Learned estimates of DFT results for possibly hypothetical materials (not simulated directly):

We ran ML-r²SCAN+rVV10 and r²SCAN on Zn4S3Se (P-4m2, No. 115) and found that its k²_max (thickness-shear mode) is 0.2 %. When Li2ZnSiTe2Se2 (C2, No. 5) is calculated with ML-r2SCAN, the k²_max (thickness-shear mode) is 0.9 %.